Within ML-r2SCAN+rVV10, amorphous Hf50Y41Sr9 oxynitride with 50% N (remark: a learned potential made the glass) is found to have an elastic modulus (E) of 118 GPa.
Within ML-r2SCAN, Na2CeTeO6 in R-3 (remark: without LO-TO splitting) is found to have a highest-frequency Γ mode without LO–TO splitting of 763 1/cm.
Sr2HfO4(010) in Pm (from the bulk band edges) was studied in ML-r2SCAN+U, where its ionisation energy equals 4.83 eV.
Mn2V4ZnO14(0001) in P63mc was studied in ML-r2SCAN+U+rVV10, where its ionisation energy equals 7.17 eV.
amorphous SiO2/HfO2 with an oxide layer of Tb, at 10.9×10¹⁴ cations/cm² was studied in ML-r2SCAN (remark: a learned potential made the glass; this method failed a lab check; the HfO2 is largely crystalline), where its ΔV_th equals -0.410 V.
Within ML-RPBE, V12ReOs3(100) in Fm-3 is found to have an energy of hydrogen adsorption with the revised Perdew–Burke–Ernzerhof (RPBE) functional of -0.86 eV.
RuMo5(0001) in R-3 was studied in ML-r2SCAN+rVV10, where its work function φ equals 4.25 eV.
Within ML-r2SCAN+rVV10, single-layer InSe on a Fe(110) electrode is found to have a work per unit area to rigidly separate the interface of 2.31 J/m².
β-Al1.25In0.5Ga0.25O3/β-Al1.25Ga0.75O3 on β-Ga2O3(001) was studied in an ML model of a dielectric-dependent hybrid with spin–orbit coupling (remark: this method failed a lab check), where its valence band step from β-Al1.25Ga0.75O3 to β-Al1.25In0.5Ga0.25O3 equals 0.11 eV.
amorphous Ga23Ge16Sb21Te32Se8 (at.%) was studied in ML-r2SCAN+D3 (remark: a learned potential made the glass), where its form. energy equals -0.14 eV per atom.
Within ML-r2SCAN, La5Sb2AsN in P4/mmm is found to have a G-modulus of 31.9 GPa.
Within ML-r2SCAN+rVV10, ordered Sr0.5Ca0.5Ac5Te8(100) in I-4 is found to have a work function φ of 3.03 eV.